The numbers that follow are not calculations or measurements: all are machine-learned estimates of what the specified method would give. Some random noise has been added.

Property: pairing energy (positive = bound) for neutral pair from neutral constituents; system: Be on Ge's site next to P on Si's site in zinc-blende SiGe (F-43m, an ordered alloy); ML-DFT-HSE06 value: about 2.30 eV.
The short answer is that the ML-DFT-HSE06 vacancy-dopant cluster binding energy (amount by which the neutral cluster lies below all its isolated neutral parts) for a complex of one vacancy and three P and one Se on adjoining lattice sites in α-Ge is 6.3 eV.
Based on ML-DFT-r2SCAN, the solute segregation energy (energy with the dopant at its preferred interface site less that with it in the semiconductor) for an extra Cr atom between lattice sites at the boundary between Si (100) and a film of Mo3Ge (remark: an idealized interface) is estimated at about -3.5 eV.
The predicted minimum segregation energy (interface minus semiconductor interior, at the most favourable site) for Cr at an interstitial site at the junction of Re and Si (100) (remark: an idealized interface), using ML-DFT-r2SCAN, is -2.0 eV.
System: a film of Ir (001) on IrO2 (101) with O at an areal density of 7.5 nm^-2 at the interface (remark: not checked against measurements); functional: ML-DFT-r2SCAN; work of adhesion (energy per area to part the interface into relaxed surfaces, leaving the impurity where the energy is lower): 1.4 J m⁻².
The entry for a complex of one vacancy and three In and one Ga on adjoining lattice sites in diamond-cubic Ge (Fd-3m) records the ML-DFT-HSE06 total neutral-cluster binding energy as about 3.6 eV.
Within the ML-DFT-r2SCAN approximation, the relaxed separation work for NiAl (110) on Ni2Si (210) with Cl at a dose of 8.1e14 cm^-2 between them (remark: not checked against measurements) takes the value 0.3 J m⁻².
This section concerns Nb2C (01-11) coated with La (001), with 3.8e14 N atoms per square centimetre at the boundary (remark: this method has passed no lab check, and failed one on pairs that react), whose relaxed separation work in ML-r²SCAN+rVV10 is 2.32 J m⁻².
Estimated dopant segregation energy for Ag at an interstitial site at the junction of CaGe and Si (100) (remark: an idealized interface) (ML-DFT-r2SCAN): -1.5 eV.
The ML-DFT-r2SCAN prediction for the relaxed interfacial work of separation of the Ni (001)/RuO2 (100) interface after the addition of S impurities at 7.2e14 cm⁻² (remark: not checked against measurements) is 0.0 J m⁻².
The ML-DFT-r2SCAN value of the work of separation for a film of Au (001) on NaCl (110) with an amount of Mn equivalent to 3/4 ML at the interface (remark: not checked against measurements) is 0.7 J m⁻².
